Estimated by a model fitted to DFT

When the K_i-Si_C complex in diamond (C) is calculated with ML-HSE06 (remark: shallow levels aren't counted), the (+/−) CTL above the VBM is 5.27 eV.